Surrogate-model predictions

## titanium diboride (0001) [P6/mmm] covered by Nb2AlC (0001) [P63/mmc]
estimated r2SCAN+rVV10 results
work of separation (WoS): 8.2 J/m²